The following values are all machine-learning estimates of the named functional's results, rather than calculations or measurements. Some random noise has been added.

What does surrogate HSE06 give for the interstitial detachment energy (cost of moving the added interstitial far from the cluster, all species neutral) of the defect in diamond-cubic Ge (Fd-3m, no. 227) made by adding the Cr interstitial to a dopant-vacancy complex of composition In4V? 1.8 eV.
For the Nb$_{i}$–Co$_{i}$ complex in α-Ge, surrogate HSE06 gives the binding energy (positive if they attract) (between neutral defects) as 1.58 eV.
Result for the Si3V complex in Ge after capturing one B atom in an interstitial position, surrogate HSE06 level, trap binding energy (last interstitial only, all species neutral, positive if trapped): 6.2 eV.
Surrogate HSE06 | a monovacancy with two Sn and two Te substituted in its first shell in diamond-cubic Ge (Fd-3m) | total binding energy (energy released on assembling the neutral cluster from isolated neutral defects) | about 5.6 eV
Surrogate HSE06 | F on Si's site next to Zn on Ge's site in zinc-blende SiGe (F-43m, an ordered alloy) | binding energy Eb (neutral pair from neutral constituents, positive if bound) | 2.0 eV
